Surrogate-model predictions

4H-SiC, substitutional Fe on the C sublattice diffusing with a C vacancy, q = -2
functional: surrogate r2SCAN
energy barrier for diffusion (excluding formation): 3.98 eV